# Learned estimates of DFT results for real and hypothetical materials

According to ML-r²SCAN+rVV10, a (1 1 0)-oriented surface of As3Ba3Sc (P21/c, #14) (from the bulk band edges) has an E_vac − E_VBM of 3.33 eV.
According to ML-DD-RSH-CAM, the Li_{Cd} defect in CdCu2S3SeSi (Cm, #8) (remark: further charges may be stable) has a (−1/0) CTL above the VBM of 0.32 eV.